Estimated by a model fitted to DFT

We ran ML-estimated HSE06 on Lu on Hf's site next to interstitial Cu in HfO2 (Pca21) and found that its complex binding energy (neutral pair from neutral constituents, > 0 is attractive) is 4.91 eV.